Q: What does ML-r2SCAN+rVV10 with HSE06 band edges give for a P dopant on an O site in tetragonal neodymium oxide bromide in P4/nmm, No. 129 (at the chemical potential limit most favorable to the defect) (remark: further charges may be stable)?
A: The formation energy with Fermi level in mid gap is 3.28 eV.

Q: What does ML-r2SCAN+rVV10 with HSE06 band edges give for a Pt dopant on an Ag site in orthorhombic Ag₂ZrSe₃ in Imm2, No. 44 (at the chemical potential limit most favorable to the defect) (remark: further charges may be stable)?
A: The formation energy with Fermi level in mid gap is 1.37 eV.

Q: What does ML-r2SCAN with HSE06 band edges give for a P dopant on a S site in rhombohedral ZnAlAsS in R3m, No. 160 (at the chemical potential limit most favorable to the defect) (remark: further charges may be stable)?
A: The formation energy with Fermi level in mid gap is 0.01 eV.

Q: What does ML-r2SCAN with HSE06 band edges give for a Cs vacancy in orthorhombic CsNa₂BO₃ in Pmmn, No. 59 (at the chemical potential limit most favorable to the defect) (remark: further charges may be stable)?
A: The formation energy with Fermi level in mid gap is -0.31 eV.

Q: What does ML-r2SCAN with HSE06 band edges give for a Sb vacancy in orthorhombic Ca₉Ga₂Sb₄As₁₂ in Aem2, No. 39 (at the chemical potential limit most favorable to the defect) (remark: further charges may be stable)?
A: The formation energy with Fermi level in mid gap is 1.19 eV.

Q: What does an ML model of the study of a defect (r2SCAN, against HSE06's band edges) give for the Fe interstitial in tetragonal scandium(III) phosphate in I4₁/amd, No. 141 (remark: further charges may be stable)?
A: The defect's formation energy in mid-gap, under the growth that favours it is 3.35 eV.

Task: estimate the ML-r2SCAN+rVV10 with HSE06 band edges result for an In dopant on a Cd site in hexagonal cadmium monosulfide in P6₃mc, No. 186 (at the chemical potential limit most favorable to the defect) (remark: further charges may be stable).
Answer: formation energy with Fermi level in mid gap -0.58 eV

Task: estimate the ML-r2SCAN with HSE06 band edges result for a Co dopant on a Fe site in cubic ferric fluoride in Pm3̄m, No. 221 (at the chemical potential limit most favorable to the defect) (remark: further charges may be stable).
Answer: formation energy with Fermi level in mid gap 0.59 eV

Q: What does ML-r2SCAN with HSE06 band edges give for interstitial Ge in Ba2GeO4 in I4/mmm (in the growth that favours it most) (remark: further charges may be stable)?
A: The formation energy with Fermi level in mid gap is 3.62 eV.

Task: estimate the ML-r2SCAN with HSE06 band edges result for a Mn dopant on a Zr site in monoclinic yttrium zirconate in C2/m, No. 12 (at the chemical potential limit most favorable to the defect) (remark: further charges may be stable).
Answer: formation energy with Fermi level in mid gap 1.38 eV

Q: What does an ML model of the study of a defect (r2SCAN, against HSE06's band edges) give for Nb on Cu's site in Cu2ZnGeS4 in I-42m (remark: further charges may be stable)?
A: The defect's formation energy in mid-gap, under the growth that favours it is 3.70 eV.

Task: estimate the ML-r2SCAN with HSE06 band edges result for a Cs dopant on a Se site in cubic BiRhSe in P2₁3, No. 198 (at the chemical potential limit most favorable to the defect) (remark: further charges may be stable).
Answer: formation energy with Fermi level in mid gap 3.88 eV